Surrogate-model predictions

## P213 RhSi(100) on R-3m Bi(01-12)
estimated r²SCAN+rVV10 results
work per unit area to separate the interface into two free surfaces: 1.46 J/m^2

## I4/mcm Ni2B(101) on P21/c PrCuS2(001)
estimated r²SCAN+rVV10 results
remark: this method failed a lab check: work of separation
work per unit area to separate the interface into two free surfaces: 1.8 J/m^2

## defect chalcopyrite ZnIn2Te4(001) covered by monoclinic Co2Al9(001)
estimated r²SCAN+rVV10 results
remark: this method failed a lab check: work of separation
work per unit area to separate the interface into two free surfaces: 1.29 J/m^2

## rhombohedral CaPtF6(01-12) covered by rhombohedral ZrCl2(0001)
estimated r²SCAN+rVV10 results
work per unit area to separate the interface into two free surfaces: 0.33 J/m^2

## monoclinic Cu2GeSe3(010) covered by fcc Pt(110)
estimated r²SCAN+rVV10 results
remark: this method failed a lab check: work of separation
work per unit area to separate the interface into two free surfaces: 2.63 J/m^2

## F-43m ScAuSn(110) on Fm-3m LuN(100)
estimated r²SCAN+rVV10 results
work per unit area to separate the interface into two free surfaces: 1.38 J/m^2

## c-BN(110) covered by tetragonal GeO2(110)
estimated r²SCAN+rVV10 results
work per unit area to separate the interface into two free surfaces: 0.27 J/m^2

## C15 YPt2(111) covered by cubic ZrMo2(111)
estimated r²SCAN+rVV10 results
work per unit area to separate the interface into two free surfaces: 4.98 J/m^2